Approximate values from a learned model for known or invented materials.

With ML-HSE06, we obtain for BaMg2CaH8 (P-3m1) an estimated band gap of 3.40 eV.